Crystal  Functional  Valence offset (film less substrate) [eV]
tetragonal BiOCl (001)/hexagonal CdSe (11-20) stack  ML-r2SCAN+rVV10 with HSE06 band edges  -2.13